Estimated by a model fitted to DFT

[estimated r2SCAN+rVV10] Cu3Au(110)/ThSiO4(110) stack (remark: this method failed a lab check: work of separation): W_sep = 1.16 J/m^2
[estimated r2SCAN+rVV10] P63mc CdBr2(0001) [4H polytype] on I4/mmm Sr4As2O(001): W_sep = 0.36 J/m^2
[estimated r2SCAN+rVV10] VRh3(100)/cubic CuI(100) stack (remark: this method failed a lab check: work of separation): W_sep = 2.04 J/m^2
[estimated r2SCAN+rVV10] TiSe(10-10)/Sc2O3(100) stack (remark: this method failed a lab check: work of separation): W_sep = 1.35 J/m^2
[estimated r2SCAN+rVV10] Fm-3m GdSb(100) on Pm-3m TmTl(111): W_sep = 1.61 J/m^2
[estimated r2SCAN+rVV10] TiW(100) [bcc (100)]/VNi3(101) stack: W_sep = 5.32 J/m^2
[estimated r2SCAN+rVV10] TiRu(110)/Cu3Al(100) stack: W_sep = 4.04 J/m^2
[estimated r2SCAN+rVV10] YbSi2(11-20)/Li2S(111) stack (remark: this method failed a lab check: work of separation): W_sep = 0.87 J/m^2